Surrogate-model predictions for materials that may not exist:

[ML-HSE06+SOC] InAs0.25P0.75/In0.25Ga0.75As0.75Sb0.25 on InP(110) (remark: this method failed a lab check): VBM of InAs0.25P0.75 relative to In0.25Ga0.75As0.75Sb0.25 = -0.5 eV